Estimated by a model fitted to DFT

With estimated HSE06, we obtain for a nearest-neighbor pair of P on the Hf site and a Be atom occupying a Hf site in monoclinic HfO2 in P21/c a binding energy (positive if they attract) (Be_Hf(-2) + P_Hf(-3) → Be_Hf–P_Hf(-5)) of -0.48 eV.
Calculations on the Na interstitial adjacent to Pt substituting for Si in 4H-SiC in P63mc with ML-HSE06 yield a pair binding energy at total charge 0 of 0.88 eV.